| Formula | Method | Remark | Result |
|---|---|---|---|
| In0.625Ga0.375P0.625Sb0.375/InP heterojunction, coherently strained to (001)-oriented InP | ML-HSE06 + SOC | this method failed a lab check | CBM of InP relative to In0.625Ga0.375P0.625Sb0.375 -0.11 eV |
| In0.25Ga0.75As/Al0.875Ga0.125As0.875P0.0625Sb0.0625 heterojunction, coherently strained to (001)-oriented In0.125Al0.875Sb | ML-HSE06 + SOC | this method failed a lab check | CBM of Al0.875Ga0.125As0.875P0.0625Sb0.0625 relative to In0.25Ga0.75As 0.68 eV |
| Hg0.125Zn0.4375Cd0.4375S0.4375Te0.5625/MgSe0.8125Te0.1875 heterojunction, coherently strained to (001)-oriented GaAs0.5Sb0.5 | ML-HSE06 + SOC | this method failed a lab check | CBM of MgSe0.8125Te0.1875 relative to Hg0.125Zn0.4375Cd0.4375S0.4375Te0.5625 0.80 eV |
| Al0.5625Ga0.4375As0.8125P0.1875/In0.25Al0.75P on InP(001) | ML-HSE06 + SOC | this method failed a lab check | CBM of In0.25Al0.75P relative to Al0.5625Ga0.4375As0.8125P0.1875 -0.17 eV |
| AlAs0.1875P0.1875Sb0.625/Al0.875Ga0.125Sb heterojunction, coherently strained to (110)-oriented InAs | ML-HSE06 + SOC | this method failed a lab check | CBM of Al0.875Ga0.125Sb relative to AlAs0.1875P0.1875Sb0.625 0.20 eV |
| Al0.625Ga0.375N/In0.1875Al0.3125Ga0.5N heterojunction, coherently strained to (0001)-oriented Al0.625Ga0.375N | ML-HSE06 + SOC | this method failed a lab check | CBM of In0.1875Al0.3125Ga0.5N relative to Al0.625Ga0.375N -0.99 eV |
| In0.75Ga0.25P/GaAs heterojunction, coherently strained to (001)-oriented GaP | ML-HSE06 + SOC | this method failed a lab check | CBM of GaAs relative to In0.75Ga0.25P 0.24 eV |
| Zn0.4375Cd0.5625Se/In0.6875Al0.3125As heterojunction, coherently strained to (001)-oriented MgSe0.6875Te0.3125 | ML-HSE06 + SOC | this method failed a lab check | CBM of In0.6875Al0.3125As relative to Zn0.4375Cd0.5625Se -0.01 eV |
| GaSb/Zn0.9375Mg0.0625Se0.4375Te0.5625 heterojunction, coherently strained to (001)-oriented Hg0.0625Zn0.9375Te | ML-HSE06 + SOC | this method failed a lab check | CBM of Zn0.9375Mg0.0625Se0.4375Te0.5625 relative to GaSb 0.16 eV |
| Hg0.375Cd0.625Se0.75Te0.25/InAs heterojunction, coherently strained to (110)-oriented GaSb | ML-HSE06 + SOC | this method failed a lab check | CBM of InAs relative to Hg0.375Cd0.625Se0.75Te0.25 -0.11 eV |
| In0.6875Al0.3125P/Hg0.3125Mg0.6875S heterojunction, coherently strained to (001)-oriented CdSe0.875Te0.125 | ML-HSE06 + SOC | this method failed a lab check | CBM of Hg0.3125Mg0.6875S relative to In0.6875Al0.3125P -0.27 eV |
| Zn0.1875Cd0.8125Se/In0.875Al0.125As heterojunction, coherently strained to (110)-oriented Ge | ML-HSE06 + SOC | this method failed a lab check | CBM of In0.875Al0.125As relative to Zn0.1875Cd0.8125Se 0.06 eV |
| GaAs0.5625Sb0.4375/Hg0.5Cd0.25Mg0.25Se heterojunction, coherently strained to (001)-oriented InAs | ML-HSE06 + SOC | this method failed a lab check | CBM of Hg0.5Cd0.25Mg0.25Se relative to GaAs0.5625Sb0.4375 -0.44 eV |
| In0.3125Al0.6875As/Al0.375Ga0.625As0.625Sb0.375 heterojunction, coherently strained to (001)-oriented InP | ML-HSE06 + SOC | this method failed a lab check | CBM of Al0.375Ga0.625As0.625Sb0.375 relative to In0.3125Al0.6875As -0.03 eV |
| Ge0.875Sn0.125/Si0.25Ge0.75 heterojunction, coherently strained to (001)-oriented Si0.375Ge0.625 | ML-HSE06 + SOC | this method failed a lab check | CBM of Si0.25Ge0.75 relative to Ge0.875Sn0.125 0.07 eV |
| AlAs0.375P0.625/Al0.3125Ga0.6875As0.25P0.75 heterojunction, coherently strained to (001)-oriented Al0.9375Ga0.0625P | ML-HSE06 + SOC | this method failed a lab check | CBM of Al0.3125Ga0.6875As0.25P0.75 relative to AlAs0.375P0.625 0.40 eV |
| In0.375Ga0.625As0.375P0.625/Al0.6875Ga0.3125As heterojunction, coherently strained to (001)-oriented In0.5Ga0.5P | ML-HSE06 + SOC | this method failed a lab check | CBM of Al0.6875Ga0.3125As relative to In0.375Ga0.625As0.375P0.625 0.27 eV |
| In0.375Ga0.625P0.4375Sb0.5625/In0.75Ga0.25P heterojunction, coherently strained to (001)-oriented GaSb | ML-HSE06 + SOC | this method failed a lab check | CBM of In0.75Ga0.25P relative to In0.375Ga0.625P0.4375Sb0.5625 -0.13 eV |
| GaAs0.5625P0.4375/Al0.1875Ga0.8125As0.125P0.875 heterojunction, coherently strained to (001)-oriented GaP | ML-HSE06 + SOC | this method failed a lab check | CBM of Al0.1875Ga0.8125As0.125P0.875 relative to GaAs0.5625P0.4375 -0.10 eV |
| Al0.625Ga0.375As/Al0.125Ga0.875As heterojunction, coherently strained to (110)-oriented In0.9375Al0.0625As | ML-HSE06 + SOC | this method failed a lab check | CBM of Al0.125Ga0.875As relative to Al0.625Ga0.375As -0.49 eV |
| In0.6875Ga0.3125P/In0.625Al0.375P on GaAs0.125Sb0.875(001) | ML-HSE06 + SOC | this method failed a lab check | CBM of In0.625Al0.375P relative to In0.6875Ga0.3125P 0.43 eV |
| GaAs0.1875Sb0.8125/In0.125Al0.875As heterojunction, coherently strained to (001)-oriented GaAs | ML-HSE06 + SOC | this method failed a lab check | CBM of In0.125Al0.875As relative to GaAs0.1875Sb0.8125 -0.06 eV |
| GaAs0.6875Sb0.3125/GaAs0.4375Sb0.5625 on GaAs(110) | ML-HSE06 + SOC | this method failed a lab check | CBM of GaAs0.4375Sb0.5625 relative to GaAs0.6875Sb0.3125 -0.01 eV |
| Ge/Cd0.8125Mg0.1875S heterojunction, coherently strained to (001)-oriented Si0.5Ge0.5 | ML-HSE06 + SOC | this method failed a lab check | CBM of Cd0.8125Mg0.1875S relative to Ge -0.42 eV |